CuAu(101)/Li-terminated LiAlO2(101) stack; ML-r²SCAN+rVV10 with HSE06 band edges; n-type Schottky barrier: 3.20 eV
W(110)/Sn-terminated SrSnO3(010) stack; ML-r²SCAN+rVV10 with HSE06 band edges; n-type Schottky barrier: 0.32 eV
Cu(001)/Na2O(111) stack; ML-r²SCAN+rVV10 with HSE06 band edges; n-type Schottky barrier: 2.47 eV
Cr(110)/LiGaO2(100) stack; ML-r²SCAN+rVV10 with HSE06 band edges; n-type Schottky barrier: 1.10 eV
Ag(111) on CaZrO3(001) (orthorhombic perovskite structure); ML-r²SCAN+rVV10 with HSE06 band edges; n-type Schottky barrier: 2.10 eV
Cd(0001)/α-silicon nitride-structured Si3N4(10−10) stack; ML-r²SCAN+rVV10 with HSE06 band edges; n-type Schottky barrier: 3.93 eV
Na(110)/rutile-structured TiO2(101) stack; ML-r²SCAN+rVV10 with HSE06 band edges; n-type Schottky barrier: 0.20 eV
Ta(110)/SrO-terminated SrTiO3(001) stack; ML-r²SCAN+rVV10 with HSE06 band edges; n-type Schottky barrier: -0.10 eV